Neural-network predictions for possibly hypothetical materials (not calculations)

crystal, functional, remark, result
In0.375Ga0.625As/In0.5Ga0.5As0.875P0.125 on InP(110), ML-HSE06 with spin–orbit coupling, this method failed a lab check, CBO (In0.5Ga0.5As0.875P0.125 − In0.375Ga0.625As) 0.1 eV
"AlGaN (Al fraction 0.5625)/In0.125Al0.8125Ga0.0625N heterojunction, (0001) orientation, at the in-plane lattice constant of Mg0.1875Zn0.8125O", ML-HSE06 with spin–orbit coupling, this method failed a lab check, CBO (In0.125Al0.8125Ga0.0625N − Al0.5625Ga0.4375N) 0.0 eV
"GaAs/In0.625Al0.375As0.125P0.875 heterojunction, (110) orientation, at the in-plane lattice constant of AlP0.875Sb0.125", ML-HSE06 with spin–orbit coupling, this method failed a lab check, CBO (In0.625Al0.375As0.125P0.875 − GaAs) -0.1 eV
"AlGaSb (Al fraction 0.125)/Al0.125Ga0.875As0.4375Sb0.5625 heterojunction, (110) orientation, at the in-plane lattice constant of GaSb", ML-HSE06 with spin–orbit coupling, this method failed a lab check, CBO (Al0.125Ga0.875As0.4375Sb0.5625 − Al0.125Ga0.875Sb) -0.6 eV
"InAs/Al0.625Ga0.375As0.4375P0.5625 heterojunction, (001) orientation, at the in-plane lattice constant of GaSb", ML-HSE06 with spin–orbit coupling, this method failed a lab check, CBO (Al0.625Ga0.375As0.4375P0.5625 − InAs) 0.6 eV
ZnTe/GaAs on ZnSe(001), ML-HSE06 with spin–orbit coupling, this method failed a lab check, CBO (GaAs − ZnTe) -0.7 eV
"GaAs/Al0.75Ga0.25As0.8125P0.1875 heterojunction, (110) orientation, at the in-plane lattice constant of GaP", ML-HSE06 with spin–orbit coupling, this method failed a lab check, CBO (Al0.75Ga0.25As0.8125P0.1875 − GaAs) -0.3 eV
"GeSn (Sn fraction 0.125)/SiGe (Ge fraction 0.375) heterojunction, (110) orientation, at the in-plane lattice constant of Ge", ML-HSE06 with spin–orbit coupling, this method failed a lab check, CBO (Si0.625Ge0.375 − Ge0.875Sn0.125) 0.0 eV
"CdTe/Hg0.375Cd0.625S0.25Te0.75 heterojunction, (110) orientation, at the in-plane lattice constant of InSb", ML-HSE06 with spin–orbit coupling, this method failed a lab check, CBO (Hg0.375Cd0.625S0.25Te0.75 − CdTe) -0.8 eV
"InGaAs (In fraction 0.875)/GaP heterojunction, (001) orientation, at the in-plane lattice constant of InP", ML-HSE06 with spin–orbit coupling, this method failed a lab check, CBO (GaP − In0.875Ga0.125As) 0.5 eV
"Zn0.25Mg0.75Se0.75Te0.25/In0.3125Ga0.6875As0.3125Sb0.6875 heterojunction, (110) orientation, at the in-plane lattice constant of GaSb", ML-HSE06 with spin–orbit coupling, this method failed a lab check, CBO (In0.3125Ga0.6875As0.3125Sb0.6875 − Zn0.25Mg0.75Se0.75Te0.25) -0.5 eV
"AlAsP (P fraction 0.125)/InAlAs (In fraction 0.8125) heterojunction, (001) orientation, at the in-plane lattice constant of GaAs", ML-HSE06 with spin–orbit coupling, this method failed a lab check, CBO (In0.8125Al0.1875As − AlAs0.875P0.125) -0.4 eV
"Cd0.625Mg0.375Se0.875Te0.125/GaAsSb (Sb fraction 0.875) heterojunction, (110) orientation, at the in-plane lattice constant of InP", ML-HSE06 with spin–orbit coupling, this method failed a lab check, CBO (GaAs0.125Sb0.875 − Cd0.625Mg0.375Se0.875Te0.125) 0.4 eV
"Al0.5Ga0.5P0.5625Sb0.4375/Sn heterojunction, (001) orientation, at the in-plane lattice constant of Si0.75Ge0.25", ML-HSE06 with spin–orbit coupling, this method failed a lab check, CBO (Sn − Al0.5Ga0.5P0.5625Sb0.4375) -0.1 eV
AlAs0.9375P0.0625/In0.25Ga0.75As on InP(110), ML-HSE06 with spin–orbit coupling, this method failed a lab check, CBO (In0.25Ga0.75As − AlAs0.9375P0.0625) -0.7 eV
"InAsP (P fraction 0.875)/InAlAs (In fraction 0.625) heterojunction, (001) orientation, at the in-plane lattice constant of Zn0.625Cd0.375Se", ML-HSE06 with spin–orbit coupling, this method failed a lab check, CBO (In0.625Al0.375As − InAs0.125P0.875) 0.1 eV
"InAlSb (In fraction 0.8125)/InP heterojunction, (001) orientation, at the in-plane lattice constant of InP", ML-HSE06 with spin–orbit coupling, this method failed a lab check, CBO (InP − In0.8125Al0.1875Sb) -0.3 eV
Hg0.125Mg0.875S0.9375Te0.0625/In0.8125Al0.1875As0.375P0.625 on In0.8125Al0.1875As(001), ML-HSE06 with spin–orbit coupling, this method failed a lab check, CBO (In0.8125Al0.1875As0.375P0.625 − Hg0.125Mg0.875S0.9375Te0.0625) -0.3 eV
"MgSSe (Se fraction 0.875)/In0.1875Al0.25Ga0.5625Sb heterojunction, (110) orientation, at the in-plane lattice constant of In0.5625Ga0.4375As", ML-HSE06 with spin–orbit coupling, this method failed a lab check, CBO (In0.1875Al0.25Ga0.5625Sb − MgS0.125Se0.875) -0.2 eV
Hg0.1875Cd0.6875Mg0.125Se/In0.125Al0.875As on InSb(001), ML-HSE06 with spin–orbit coupling, this method failed a lab check, CBO (In0.125Al0.875As − Hg0.1875Cd0.6875Mg0.125Se) 0.5 eV
In0.125Ga0.875As0.625P0.375/Si0.1875Ge0.75Sn0.0625 on GaAs(001), ML-HSE06 with spin–orbit coupling, this method failed a lab check, CBO (Si0.1875Ge0.75Sn0.0625 − In0.125Ga0.875As0.625P0.375) 0.0 eV
"HgCdS (Hg fraction 0.3125)/InGaAs (In fraction 0.3125) heterojunction, (110) orientation, at the in-plane lattice constant of GaP0.25Sb0.75", ML-HSE06 with spin–orbit coupling, this method failed a lab check, CBO (In0.3125Ga0.6875As − Hg0.3125Cd0.6875S) 0.1 eV
"Hg0.6875Cd0.0625Mg0.25S0.6875Te0.3125/CdMgSe (Cd fraction 0.125) heterojunction, (001) orientation, at the in-plane lattice constant of Hg0.625Cd0.375S", ML-HSE06 with spin–orbit coupling, this method failed a lab check, CBO (Cd0.125Mg0.875Se − Hg0.6875Cd0.0625Mg0.25S0.6875Te0.3125) 1.4 eV
AlAs/In0.5Al0.375Ga0.125As on In0.25Al0.75As0.25P0.75(001), ML-HSE06 with spin–orbit coupling, this method failed a lab check, CBO (In0.5Al0.375Ga0.125As − AlAs) -0.1 eV
"SiGe (Ge fraction 0.90625)/SiSn (Sn fraction 0.125) heterojunction, (001) orientation, at the in-plane lattice constant of GaAs", ML-HSE06 with spin–orbit coupling, this method failed a lab check, CBO (Si0.875Sn0.125 − Si0.09375Ge0.90625) -0.4 eV
"InGaP (In fraction 0.125)/AlAsP (P fraction 0.125) heterojunction, (001) orientation, at the in-plane lattice constant of GaAs", ML-HSE06 with spin–orbit coupling, this method failed a lab check, CBO (AlAs0.875P0.125 − In0.125Ga0.875P) -0.1 eV
"ZnCdSe (Zn fraction 0.1875)/InGaSb (In fraction 0.0625) heterojunction, (001) orientation, at the in-plane lattice constant of Zn0.125Cd0.875Se", ML-HSE06 with spin–orbit coupling, this method failed a lab check, CBO (In0.0625Ga0.9375Sb − Zn0.1875Cd0.8125Se) 0.6 eV
Hg0.125Mg0.875S/AlAs0.5625P0.4375 on GaAs(110), ML-HSE06 with spin–orbit coupling, this method failed a lab check, CBO (AlAs0.5625P0.4375 − Hg0.125Mg0.875S) 0.2 eV
"AlGaSb (Al fraction 0.1875)/AlGaSb (Al fraction 0.125) heterojunction, (001) orientation, at the in-plane lattice constant of GaSb", ML-HSE06 with spin–orbit coupling, this method failed a lab check, CBO (Al0.125Ga0.875Sb − Al0.1875Ga0.8125Sb) -0.1 eV
"GaAsP (P fraction 0.6875)/Al0.5625Ga0.4375As0.1875P0.8125 heterojunction, (001) orientation, at the in-plane lattice constant of GaAs", ML-HSE06 with spin–orbit coupling, this method failed a lab check, CBO (Al0.5625Ga0.4375As0.1875P0.8125 − GaAs0.3125P0.6875) -0.2 eV
"InAlN (In fraction 0.1875)/InGaN (In fraction 0.25) heterojunction, (0001) orientation, at the in-plane lattice constant of AlN", ML-HSE06 with spin–orbit coupling, this method failed a lab check, CBO (In0.25Ga0.75N − In0.1875Al0.8125N) -0.9 eV
"In0.6875Al0.125Ga0.1875As/In0.3125Al0.25Ga0.4375As0.3125Sb0.6875 heterojunction, (001) orientation, at the in-plane lattice constant of GaSb", ML-HSE06 with spin–orbit coupling, this method failed a lab check, CBO (In0.3125Al0.25Ga0.4375As0.3125Sb0.6875 − In0.6875Al0.125Ga0.1875As) 0.6 eV